Q: What does ML-r2SCAN meta-GGA give for an isolated Al solute atom in Nb?
A: The enthalpy of solution from the pure element is -0.7 eV.

Task: estimate the ML-r²SCAN+rVV10 result for Mo(111)/single-layer PtS2.
Answer: ideal work of separation (unrelaxed) 4.4 J m⁻²